# Machine-learning estimates

SrZn2Te3 (#9) by ML-r²SCAN+rVV10 -> κL (avg., isotopically pure, 300 K, r2SCAN-BTE) 0.65 W/(m K)
CeH2CAs2O6 (#12), at 300 K by ML-r²SCAN+U -> κL (isotopically pure) 2.96 W/(m K)
CaNi2(PO4)2 (#147), at 300 K by ML-r²SCAN -> κL (isotopically pure) 2.70 W/(m K)
ZrCl2 (zirconium(II) chloride) (#194), temperature: 300 by ML-r²SCAN+rVV10 -> κL (avg., isotopically pure, 300 K, r2SCAN-BTE) 31.8 W/(m K)
Ba4Sr2CaZnTe8 (#8), at 300 K by ML-r²SCAN+rVV10 -> κL (isotopically pure) 1.54 W/(m K)
Ba5Bi2O2 (#12), temperature: 300 by ML-r²SCAN -> κL (avg., isotopically pure, 300 K, r2SCAN-BTE) 0.72 W/(m K)
CeTiIn2O7 (#2), at 300 K by ML-r²SCAN -> κL (isotopically pure) 2.75 W/(m K)
Rb4Zr5O12 (#164) by ML-r²SCAN -> κL (avg., isotopically pure, 300 K, r2SCAN-BTE) 4.1 W/(m K)
TmMnO3 (C2/m), at 300 K by ML-r²SCAN+U -> κL (isotopically pure) 7.3 W/(m K)
BaSiTeO6 (P312) by ML-r²SCAN -> κL (avg., isotopically pure, 300 K, r2SCAN-BTE) 9.1 W/(m K)
CaMg2Al2N4 (#154), temperature: 300 by ML-r²SCAN -> κL (avg., isotopically pure, 300 K, r2SCAN-BTE) 10.1 W/(m K)
AlV4Sb3Pt4S24 (#119), at 300 K by ML-r²SCAN+rVV10 -> κL (isotopically pure) 3.6 W/(m K)
Sr3HgO4 (#148), temperature: 300 by ML-r²SCAN -> κL (avg., isotopically pure, 300 K, r2SCAN-BTE) 2.77 W/(m K)
RaSiAs2 (P21/c) by ML-r²SCAN+rVV10 -> κL (avg., isotopically pure, 300 K, r2SCAN-BTE) 1.34 W/(m K)
K8ScCu5Te4S4 (#125), at 300 K by ML-r²SCAN -> κL (isotopically pure) 0.75 W/(m K)
Ni3Rh2O6 (C2/m), at 300 K by ML-r²SCAN+U -> κL (isotopically pure) 12.7 W/(m K)
CrFe7O16 (#62) by ML-r²SCAN+rVV10 -> κL (avg., isotopically pure, 300 K, r2SCAN-BTE) 6.9 W/(m K)
Sr2Mg4SbAs3 (#164) by ML-r²SCAN+rVV10 -> κL (avg., isotopically pure, 300 K, r2SCAN-BTE) 5.3 W/(m K)
Na4CePu3S8 (R-3m), at 300 K by ML-r²SCAN -> κL (isotopically pure) 2.61 W/(m K)
ZnBeSe2 (#115), temperature: 300 by ML-r²SCAN -> κL (avg., isotopically pure, 300 K, r2SCAN-BTE) 26.4 W/(m K)
KRb7Ti4Ge12O36 (P-1), at 300 K by ML-r²SCAN -> κL (isotopically pure) 1.07 W/(m K)
Ca2PoHfO6 (#7), at 300 K by ML-r²SCAN -> κL (isotopically pure) 2.01 W/(m K)
Na2S2O8 (P-1), at 300 K by ML-r²SCAN -> κL (isotopically pure) 1.18 W/(m K)
SnGeSiS6 (#8) by ML-r²SCAN -> κL (avg., isotopically pure, 300 K, r2SCAN-BTE) 2.59 W/(m K)